Estimates for ideal, clean interfaces

{"compound": "SrHg(100) (Pm-3m)/ThRh3(110) (Pm-3m) interface", "method": "ML-estimated r2SCAN+rVV10", "work of interfacial separation [J m⁻²]": 2.98}
{"compound": "TmIn3(100) (Pm-3m)/LaZn(111) (Pm-3m) interface", "method": "ML-estimated r2SCAN+rVV10", "work of interfacial separation [J m⁻²]": 2.13}